compound; symmetry; theory; result
Sc3Si2As4; P21/c; ML-r²SCAN+rVV10; splitting between the lowest and second-lowest conduction bands 0.04 eV
ScIr3Si2; P4/mmm; ML-r²SCAN; absorption cross section per unit volume of a small sphere in water from 400 to 700 nm 13.7 μm²/μm³
C6H4BrCdNO2; C2/c, #15; ML-r²SCAN+rVV10; hole DOS mass mdh 7.4 m_e
ZnSe/Al0.625Ga0.375As on In0.25Ga0.75P(001); -; ML-HSE06 + spin-orbit coupling; estimated band gap Eg of ZnSe 2.31 eV